| Crystal | Symmetry | Case | Theory | Remark | Acceptor ionization energy (0/-1) [eV] |
|---|---|---|---|---|---|
| Zn2InAlS5 | P3m1 | Al on S's site | ML-HSE06 | further charges may be stable | 1.74 |
| BaZn(BO3)F | No. 174 | N_O | ML-r2SCAN with HSE06 band edges | further charges may be stable | 2.75 |